Keep in mind that the ML-estimated band gap of Tl0.8In0.81Sn0.19Se2 is 1.6 electronvolts. Keep in mind that the ML-estimated average atomic volume of La5Te2Cu2 is 31 Å³. Keep in mind that the ML-estimated elastic constant C11 of Sb7Ru3 is 211 GPa. Keep in mind that the ML-estimated electron effective mass of SmMgNO is 0.197 m₀. Keep in mind that the ML-estimated work function of Tm2Ir is 2.8 electron volts. Keep in mind that the ML-estimated average atomic volume of Eu3FeS3O3 is 17.0 Å³. Keep in mind that the ML-estimated room-temperature resistivity of Ta2ZnC is 29.1 μΩ cm. Keep in mind that the ML-estimated average atomic volume of As2Pb4S6O21 is 13.2 Å³. Keep in mind that the ML-estimated band gap of Eu2Sn2Ge6O11 is 2.0 electronvolts. Keep in mind that the ML-estimated enthalpy of formation ΔH_f of ZnF (space group #194) is -2.08 eV per atom. Keep in mind that the ML-estimated enthalpy of formation ΔH_f of Ca2CdN2 is -0.69 eV per atom. Keep in mind that the ML-estimated Debye temperature θ_D of TaNiAl is 297 K.